Compound, Space group, Theory, Remark, Top optical phonon [cm-1]
orthorhombic molybdic oxide, No. 60, ML-GGA-PBEsol, without LO-TO splitting, 1022
cubic strontium indium oxide, No. 227, ML-r2SCAN meta-GGA, without LO-TO splitting, 584
rhombohedral W₂Mg₃O₉, No. 167, ML-r²SCANh, without LO-TO splitting, 948
orthorhombic Hg₂CaO₃, No. 63, ML-r2SCAN meta-GGA, without LO-TO splitting, 609
rhombohedral Mo₇Nd₇O₃₀, No. 148, ML-r²SCAN+U, without LO-TO splitting, 874
rhombohedral SnTiMg₂O₆, No. 148, ML-r2SCAN meta-GGA, without LO-TO splitting, 739
orthorhombic VBaKO₄, No. 62, ML-r2SCAN meta-GGA, without LO-TO splitting, 898
PtF2, P42/mnm, ML-r2SCAN meta-GGA, without LO-TO splitting, 477
rhombohedral NbTaCeCaO₈, No. 160, ML-r2SCAN meta-GGA, without LO-TO splitting, 838
Ti3VIr4, Pm-3m, ML-r2SCAN meta-GGA, without LO-TO splitting, 266
La2Hf4Ga3Sb3O22, P1, ML-r2SCAN meta-GGA, without LO-TO splitting, 790
cubic Pt₃Se₂SO₁₅, No. 215, ML-HSE06 hybrid DFT, without LO-TO splitting, 1027